Crystal	Symmetry	Case	Method	Remark	Trap level Et − Ev (+1/0) [eV]
monoclinic Zn3Sb2As4	P2_1/c, no. 14	Zn-site Ge	ML-HSE	further charges may be stable	0.5